Surrogate-model predictions

[ML-estimated HSE06] bulk 2H-WS2, Ca_W-Mo_W pair: binding energy at E_F = the conduction band's bottom = -0.13 eV
[estimated HSE06] c-BN, F on N's site next to S on N's site: binding energy of the complex formed via F_N(-1) + S_N(+1) → F_N–S_N(0) = 1.58 eV
[ML-predicted HSE06] m-HfO2, first-neighbour pair formed by W occupying one Hf site and one P atom in place of a host O atom: binding energy of the pair in charge state 0 = 1.2 eV
[ML-predicted HSE06] Hf0.5Zr0.5O2 in hafnia's polar orthorhombic form, with Hf and Zr in alternate (001) planes, nearest-neighbour configuration of a single As atom replacing O and the Ti_Zr substitutional defect: binding energy evaluated at the host's own trapped hole's level = 1.11 eV
[surrogate HSE06] 3C-SiC, 1NN complex of S occupying one C site with one P atom in place of a host Si atom: binding energy associated with P_Si(+1) + S_C(+2) + 2 e⁻ → P_Si–S_C(+1) = -0.18 eV
[ML-predicted HSE06] rutile SnO2 (space group P42/mnm), nearest-neighbour pair of one Be atom in an interstitial position and In at a site normally held by Sn: binding energy of the neutral pair = 3.51 eV
[surrogate HSE06] alpha-GaN, 1NN complex of one Cu atom in an interstitial position with the As-on-N substitution: energy lowering upon pairing, As_N(0) + Cu_i(-1) → As_N–Cu_i(-1) = 0.54 eV
[ML-predicted HSE06] CaF2 (space group Fm-3m), C-on-F substitution immediately neighbouring W at a site normally held by Ca: charge-conserving binding energy for C_F(-1) + W_Ca(+2) → C_F–W_Ca(+1) = 3.73 eV
[ML-estimated HSE06] silicon, first-neighbour pair formed by the As_Si substitutional defect and Pd at a site normally held by Si: defect-pair binding energy for As_Si(+1) + Pd_Si(-1) → As_Si–Pd_Si(0) = 0.77 eV
[ML-HSE06] beta-Ga2O3 (space group C2/m), C on O's site next to interstitial vanadium (V, which isn't a vacancy): binding energy (C_O⁰ + vanadiumᵢ⁺ -> (C_O–vanadiumᵢ)⁺, positive if bound) = 1.78 eV
[ML-estimated HSE06] rutile TiO2 (space group P42/mnm), H_i-N_i complex: binding energy (positive if they attract) (Fermi level at the host's own trapped hole's level) = 0.12 eV
[surrogate HSE06] rutile GeO2, Ti occupying one Ge site as a nearest neighbour of Ga substituting for Ge: binding energy when E_F lies at the valence band's top = 0.07 eV
[ML-predicted HSE06] zinc-blende InP, nearest-neighbor pair of an extra, interstitial Cu atom and substitutional O on the P sublattice: stabilization energy of the pair in O_P(0) + Cu_i(+1) → O_P–Cu_i(+1) = 0.26 eV
[ML-predicted HSE06] monoclinic ZrO2, complex of the P_O substitutional defect and substitutional Na on the Zr site at nearest-neighbour separation: binding energy of the pair in charge state -2 = 1.43 eV
[ML-predicted HSE06] α-Al2O3, Y on the Al site next to a N interstitial: stabilization energy of the pair in Y_Al(0) + N_i(0) → Y_Al–N_i(0) = 0.31 eV
[ML-predicted HSE06] zinc-blende SiGe (space group F-43m), complex of substitutional Sb on the Si sublattice and a Mn_i interstitial, an ordered alloy: binding energy (Fermi level at the conduction band's bottom) = 0.26 eV
[ML-predicted HSE06] bixbyite Y2O3, arsenic in place of one yttrium atom next to selenium in place of one oxygen atom: binding energy (positive if they attract) (As_Y(-2) + Se_O(0) → As_Y–Se_O(-2)) = 1.42 eV
[estimated HSE06] diamond-cubic Ge (space group Fd-3m), boron atom occupying a germanium site next to a Be_i interstitial: binding energy evaluated at the valence band's top = 0.78 eV
[ML-HSE06] InGaZnO4 (space group P2/m), nearest-neighbour pair of the Hf-on-Zn substitution and a single Sn atom replacing Zn, an ordered alloy: binding energy of the complex formed via Hf_Zn(+2) + Sn_Zn(+1) → Hf_Zn–Sn_Zn(+3) = -0.62 eV
[surrogate HSE06] MgO (space group Fm-3m), aluminum at a magnesium site next to zinc replacing a magnesium atom: binding energy in the neutral charge state = 0.72 eV
[surrogate HSE06] alpha-quartz SiO2, nearest-neighbour configuration of an extra Cr atom between lattice sites and one P atom in place of a host O atom: binding energy of the +3 complex = -0.44 eV
[estimated HSE06] wurtzite AlN, interstitial Al next to interstitial Na: binding energy in the neutral charge state = 1.97 eV
[ML-estimated HSE06] β-Si3N4, titanium replacing a silicon atom beside an In_Si substitution: binding energy with the Fermi level at the valence band's top = 0.16 eV
[ML-estimated HSE06] zinc-blende AlAs, La on Al's site next to interstitial H: stabilization energy of the pair in La_Al(0) + H_i(+1) → La_Al–H_i(+1) = 0.42 eV
[estimated HSE06] cubic BAs (space group F-43m), interstitial C next to interstitial O: binding energy for E_F pinned at mid-gap = 1.07 eV
[ML-estimated HSE06] orthorhombic Si2N2O, Ni_i interstitial beside C in place of one N atom: binding energy of the pair in charge state -1 = 0.45 eV
[ML-predicted HSE06] rhombohedral perovskite LaAlO3, Be on Al's site next to Sr on La's site: neutral binding energy = 0.69 eV
[ML-HSE06] bixbyite In2O3, Be substituting for In next to a Cr atom at an interstitial site: stabilization energy of the pair in Be_In(-1) + Cr_i(+3) → Be_In–Cr_i(+2) = 2.48 eV
[surrogate HSE06] zinc-blende GaAs, N on As's site next to Ti on Ga's site: binding energy for N_As(0) + Ti_Ga(+1) → N_As–Ti_Ga(+1) = 0.04 eV
[ML-estimated HSE06] zinc-blende GaSb, Hf on Ga's site next to Y on Ga's site: binding energy of the complex formed via Hf_Ga(+1) + Y_Ga(0) → Hf_Ga–Y_Ga(+1) = 0.02 eV
[surrogate HSE06] diamond (C), substitutional O on the C sublattice paired with interstitial Cu: binding energy with the Fermi level at the conduction band's bottom = 3.46 eV
[surrogate HSE06] bulk 2H-MoS2, O on S's site next to Y on Mo's site: binding energy (positive if they attract) (O_S(0) + Y_Mo(-2) → O_S–Y_Mo(-2)) = 0.7 eV